Machine-learning estimates, not calculations

Within estimated HSE06, the C_O-F_O pair in cubic Y2O3 in Ia-3 (remark: shallow levels aren't counted) is found to have a ε(+7/+5) − E_V of 1.85 eV.